At the ML-r2SCAN meta-GGA level, Mg<sub>3</sub>In<sub>4</sub>Pd in P6<sub>3</sub>/mcm, #193 shows a smallest principal plasma frequency of 5.54 eV. At the ML-r2SCAN meta-GGA level, Ti<sub>6</sub>CoAs<sub>2</sub> in P-62m, #189 shows a smallest principal plasma frequency of 1.77 eV. According to ML-r2SCAN meta-GGA, ScAgIn in P-6m2, #187 has a smallest principal plasma frequency of 3.86 eV. At the ML-r2SCAN meta-GGA level, YPt<sub>2</sub>In<sub>5</sub> in Immm, #71 shows a smallest principal plasma frequency of 4.14 eV.